film of amorphous HfxZr1−xO2 (x = 0.7) on 4H-SiC by ML-r2SCAN with hybrid band edges (remark: a learned potential made the glass; this method failed a lab check) -> ΔEc (Hf0.7Zr0.3O2 relative to 4H-SiC) 0.70 eV
HfGa7Ni8Sb16 in Pbam by ML-DFT-r2SCAN -> estimated Eg 0.00 eV
Ga3IrCa in Imma by ML-r2SCAN+rVV10 -> E_form -0.61 eV per atom
Nd4Y2S15 in P-6m2 by ML-DFT-HSE06 (remark: 4f levels left out) -> estimated Eg 1.62 eV
rhodium containing dissolved calcium at 400 kelvin by ML-DFT-r2SCAN -> ΔG_seg at grain boundaries -1.28 eV
Sc2Mg5SrN6 in P2 by ML-DFT-r2SCAN -> estimated Eg 2.22 eV
Ra3V2O7 in I4/mmm by ML-r2SCAN+U -> effective mass of electrons 2.46 m0
AlSiSe3 in P-31m, phosphorus on the selenium site, growth conditions giving the lowest defect formation energy by ML-r2SCAN+rVV10 with HSE06 band edges (remark: further charges may be stable) -> E_form (EF at midgap) 1.25 eV
RuMo2ScP4 in P-3m1 by ML-DFT-r2SCAN -> intraband plasma frequency 3.28 eV
TaIn5La3O14 in P321 by ML-DFT-r2SCAN -> bulk modulus K 139 GPa
AlZn2Sr in Cmcm by ML-DFT-r2SCAN -> bulk modulus K 47.9 GPa
FeCoMg in Amm2 by ML-r2SCAN, quasi-harmonic to first order -> mean linear thermal expansion coefficient at 300 K from r2SCAN 13.2 10⁻⁶/K
Ga2YLaO6 in Pmn2_1 by ML-r2SCAN+rVV10 -> modulus of elasticity in shear 91 GPa
amorphous NiFeBP (atomic ratio Ni:Fe:B:P = 52:14:10:24) by ML-DFT-r2SCAN (remark: a learned potential made the glass) -> formation energy -0.26 eV per atom
SnNb2O6 (100)/hexagonal BN (0001) junction by ML-r2SCAN+rVV10 (remark: this method failed a lab check) -> W_sep 0.28 J m-2
MgO (100)/HoS (100) junction by ML-r2SCAN+rVV10 (remark: this method failed a lab check) -> W_sep 0.66 J m-2